Machine-learning estimates, not calculations

{"formula": "ThN(111) (Fm-3m)/Pd7Se4(110) (P21212) interface", "xc": "ML-estimated r2SCAN+rVV10", "ideal work of separation [J m-2]": 3.62}
{"formula": "Zr9S2(101) (I41/amd)/InBi(102) (P4/nmm) interface", "xc": "ML-estimated r2SCAN+rVV10", "ideal work of separation [J m-2]": 2.42}
{"formula": "CaPdF6(01-12) (R-3)/YCrO3(001) (Pnma) interface", "xc": "ML-estimated r2SCAN+rVV10", "ideal work of separation [J m-2]": 1.5}
{"formula": "TiC(100) (Fm-3m)/TiSi2(010) (Cmcm) interface", "xc": "ML-estimated r2SCAN+rVV10", "ideal work of separation [J m-2]": 3.01}
{"formula": "I-42m Cu2CdSnS4(001) on I-42d CaGeN2(001)", "xc": "ML-estimated r2SCAN+rVV10", "ideal work of separation [J m-2]": 1.2}
{"formula": "Fd-3m LaRu2(111) on P-3m1 TiS2(0001)", "xc": "ML-estimated r2SCAN+rVV10", "remark": "this method failed a lab check: work of separation", "ideal work of separation [J m-2]": 2.11}
{"formula": "RuB2(100) (Pmmn)/SnSe(100) (Pnma) interface", "xc": "ML-estimated r2SCAN+rVV10", "remark": "this method failed a lab check: work of separation", "ideal work of separation [J m-2]": 1.27}
{"formula": "CaAg(010) (Cmcm)/CuAl(001) (C2/m) interface", "xc": "ML-estimated r2SCAN+rVV10", "ideal work of separation [J m-2]": 2.05}
{"formula": "PrPt2(110) (Fd-3m)/WO3(001) (P4/nmm) interface", "xc": "ML-estimated r2SCAN+rVV10", "remark": "this method failed a lab check: work of separation", "ideal work of separation [J m-2]": 1.9}
{"formula": "TaNi3(010) (Pmmn)/NbPd3(001) (I4/mmm) interface", "xc": "ML-estimated r2SCAN+rVV10", "ideal work of separation [J m-2]": 4.87}
{"formula": "TmTl(111) (Pm-3m)/Nb2GaC(0001) (P63/mmc) interface", "xc": "ML-estimated r2SCAN+rVV10", "ideal work of separation [J m-2]": 3.08}
{"formula": "Pm-3m Ti3AlC(110) on Fd-3m YIr2(100)", "xc": "ML-estimated r2SCAN+rVV10", "ideal work of separation [J m-2]": 4.52}
{"formula": "P6/mmm ZrB2(0001) on R-3m Ba3As2O8(01-15)", "xc": "ML-estimated r2SCAN+rVV10", "remark": "this method failed a lab check: work of separation", "ideal work of separation [J m-2]": 2.43}
{"formula": "HfSiO4(101) (I41/amd)/CdF2(111) (Fm-3m) interface", "xc": "ML-estimated r2SCAN+rVV10", "ideal work of separation [J m-2]": 1.24}
{"formula": "NbTe4(110) (P4/mcc)/LiZnN(110) (F-43m) interface", "xc": "ML-estimated r2SCAN+rVV10", "remark": "this method failed a lab check: work of separation", "ideal work of separation [J m-2]": 0.72}
{"formula": "MgNb2O6(100) (Pbcn)/Ga2O3(0001) (R-3c) interface", "xc": "ML-estimated r2SCAN+rVV10", "ideal work of separation [J m-2]": 1.83}